Estimated by a model fitted to DFT

1. SiGe, ordered as zinc blende (the real alloy is random), complex of an Al atom occupying a Si site and an extra, interstitial C atom: ML-predicted HSE06 equilibrium binding energy at mid-gap 0.39 eV
2. zinc-blende GaAs, complex of lithium replacing a gallium atom and silicon at a gallium site: surrogate HSE06 reaction energy gain for Li_Ga(-1) + Si_Ga(+1) → Li_Ga–Si_Ga(0) 0.42 eV
3. 4H-SiC, Ga_Si-N_i pair: ML-HSE06 E_B (neutral) 1.59 eV
4. InGaZnO4 (P2/m), complex of Hf substituting for In and Sn on the Zn sublattice at nearest-neighbour separation, an ordered alloy: ML-HSE06 complex binding energy with E_F at mid-gap -0.42 eV
5. Hf0.5Zr0.5O2 in hafnia's polar orthorhombic form, with Hf and Zr in alternate (001) planes, Si on Hf's site next to interstitial Cr: ML-estimated HSE06 E_B (neutral) 1.21 eV
6. cubic BN, Cu at an interstitial site directly beside Al substituting for B: estimated HSE06 binding energy evaluated at the conduction band's bottom 0.78 eV
7. tetragonal SrTiO3, substitutional rhenium on the titanium sublattice paired with tin in place of one titanium atom: ML-HSE06 defect-pair binding energy for Re_Ti(+2) + Sn_Ti(0) → Re_Ti–Sn_Ti(+2) -0.06 eV
8. alpha-Al2O3 (R-3c), Hf_Al-Y_Al complex: ML-estimated HSE06 equilibrium binding energy at the conduction band's bottom 0.9 eV
9. wurtzite ZnO (P63mc), Y substituting for Zn next to an O vacancy: ML-HSE06 neutral-state association energy -0.09 eV
10. wurtzite GaN (P63mc), Re substituting for Ga next to Sc in place of one Ga atom: ML-predicted HSE06 binding energy of the complex formed via Re_Ga(-1) + Sc_Ga(0) → Re_Ga–Sc_Ga(-1) 0.2 eV
11. α-quartz SiO2 (P3221), Ag on Si's site next to interstitial O: ML-HSE06 E_B (neutral) 2.32 eV
12. cubic CaF2, Ga occupying one Ca site next to the Ca monovacancy: ML-HSE06 binding energy for Ga_Ca(+1) + v_Ca(0) → Ga_Ca–v_Ca(+1) 0.46 eV
13. c-In2O3, carbon on the indium site paired with copper in place of one indium atom: ML-estimated HSE06 reaction energy gain for C_In(+1) + Cu_In(0) → C_In–Cu_In(+1) 0.96 eV
14. diamond, interstitial Cu with O occupying one C site as its nearest neighbour: estimated HSE06 binding energy (positive if they attract) (Fermi level at the conduction band's bottom) 3.46 eV
15. wurtzite AlN (P63mc), Na_Al-O_N pair: estimated HSE06 pair binding energy at total charge +1 1.21 eV
16. β-Si3N4, complex of the Sn-on-Si substitution and a single Lu atom replacing Si at nearest-neighbour separation: surrogate HSE06 binding energy (positive if they attract) (Lu_Si(0) + Sn_Si(0) → Lu_Si–Sn_Si(0)) 0.05 eV
17. litharge-type SnO, complex of substitutional Ga on the Sn sublattice and W on the Sn site: ML-predicted HSE06 energy lowering upon pairing, Ga_Sn(-1) + W_Sn(+2) → Ga_Sn–W_Sn(+1) 0.54 eV
18. HfO2 (Pca21), complex of cadmium replacing a hafnium atom and sodium at a hafnium site: ML-HSE06 binding energy associated with Cd_Hf(-1) + Na_Hf(-1) → Cd_Hf–Na_Hf(-2) 0.74 eV
19. c-Si, one Fe atom in an interstitial position adjacent to the N interstitial: ML-HSE06 binding energy in the neutral charge state 1.46 eV
20. β-Ga2O3, H interstitial adjacent to a single Cr interstitial: surrogate HSE06 equilibrium binding energy at the host's own trapped hole's level -0.9 eV
21. zinc-blende CdTe, F_Te substitutional defect and As substituting for Te side by side: ML-HSE06 binding energy in the neutral charge state 1.8 eV
22. rutile SnO2, Mg_Sn substitution next to interstitial Fe: surrogate HSE06 binding energy evaluated at the conduction band's bottom 1.66 eV
23. zinc-blende GaSb, V_Ga-F_i pair: ML-HSE06 fixed-charge binding energy (q = 0) 1.03 eV
24. zinc-blende GaP, one Hf atom in place of a host Ga atom as a nearest neighbour of Sc on the Ga sublattice: surrogate HSE06 association energy for Hf_Ga(+1) + Sc_Ga(0) → Hf_Ga–Sc_Ga(+1) 0.06 eV